At the ML-r2SCAN meta-GGA level, a neutral O vacancy in Li4In3Ge3O12I in P-43n (O-rich) shows a defect formation energy of 3.61 eV.
At the ML-r2SCAN meta-GGA level, a neutral missing Cu atom in CuVLiCsS$_4$ in #2 (under copper-rich conditions) shows a defect formation energy of 1.71 eV.
At the ML-r2SCAN meta-GGA level, a neutral missing O atom in IrLi$_6$CsO$_6$ in #166 (under oxygen-rich conditions) shows a defect formation energy of 3.76 eV.
According to ML-r2SCAN+rVV10, a neutral missing Ag atom in NbAgCs$_2$Te$_4$ in #70 (under silver-rich conditions) has a defect formation energy of 1.25 eV.
At the ML-r2SCAN meta-GGA level, a neutral missing Nb atom in Nb$_2$SnO$_7$ in #52 (under niobium-rich conditions) shows a defect formation energy of 14.80 eV.
According to ML-r2SCAN meta-GGA, a neutral missing B atom in Mn$_4$Hf$_3$B$_3$ in #71 (under boron-rich conditions) has a defect formation energy of 2.62 eV.
At the ML-r2SCAN meta-GGA level, a neutral missing N atom in Al$_2$Hf$_3$CN$_2$ in #12 (under nitrogen-rich conditions) shows a defect formation energy of 3.60 eV.
At the ML-r2SCAN meta-GGA level, a neutral missing C atom in Sc$_5$C$_2$ in #15 (under carbon-rich conditions) shows a defect formation energy of 2.22 eV.
At the ML-r2SCAN meta-GGA level, a neutral missing Sc atom in Al$_2$NiSc in #63 (under scandium-rich conditions) shows a defect formation energy of 3.54 eV.
According to ML-r2SCAN meta-GGA, a neutral missing S atom in InGaB$_2$S$_6$ in #5 (under sulfur-rich conditions) has a defect formation energy of 2.03 eV.
According to ML-r2SCAN meta-GGA, a neutral missing H atom in C$_4$H$_{10}$O$_6$Zn in #15 (under hydrogen-rich conditions) has a defect formation energy of 2.15 eV.
According to ML-r2SCAN+U, a neutral Mn vacancy in ZnMn2WO6 in P3m1 (Mn-rich) has a defect formation energy of 3.39 eV.
At the ML-r2SCAN meta-GGA level, a neutral N vacancy in NiTi2NbN5 in P-1 (N-rich) shows a defect formation energy of 0.85 eV.
At the ML-r2SCAN meta-GGA level, a neutral missing La atom in RhLa$_2$CaSr in #123 (under lanthanum-rich conditions) shows a defect formation energy of 1.93 eV.
According to ML-r2SCAN meta-GGA, a neutral missing Mo atom in ZnCo$_2$Mo in #225 (under molybdenum-rich conditions) has a defect formation energy of 1.87 eV.
At the ML-r2SCAN meta-GGA level, a neutral Se vacancy in BaCuTe2Se4 in I-42m (Se-rich) shows a defect formation energy of 0.50 eV.
According to ML-r2SCAN meta-GGA, a neutral missing Nd atom in Y$_{11}$Nd in #141 (under neodymium-rich conditions) has a defect formation energy of 1.88 eV.
At the ML-r2SCAN+U level, a neutral missing O atom in Ni$_4$K$_3$SbO$_8$ in #12 (under oxygen-rich conditions) shows a defect formation energy of 4.06 eV.
At the ML-r2SCAN meta-GGA level, a neutral missing Te atom in GaHgCsTe$_3$ in #15 (under tellurium-rich conditions) shows a defect formation energy of 1.31 eV.
At the ML-r2SCAN meta-GGA level, a neutral missing O atom in CaFe$_4$O in #15 (under oxygen-rich conditions) shows a defect formation energy of 4.80 eV.
According to ML-r2SCAN meta-GGA, a neutral missing Ir atom in Ir$_7$Ni$_2$Mg$_{15}$Gd$_7$Ca$_3$ in #63 (under iridium-rich conditions) has a defect formation energy of 1.92 eV.
According to ML-r2SCAN meta-GGA, a neutral missing Ba atom in Pd$_2$Ba$_5$ in #15 (under barium-rich conditions) has a defect formation energy of 1.14 eV.
At the ML-r2SCAN meta-GGA level, a neutral missing Sr atom in Zn$_2$SrIO$_5$ in #1 (under strontium-rich conditions) shows a defect formation energy of 7.29 eV.
At the ML-r2SCAN meta-GGA level, a neutral Ti vacancy in Ti8Ge in I4/mmm (Ti-rich) shows a defect formation energy of 1.38 eV.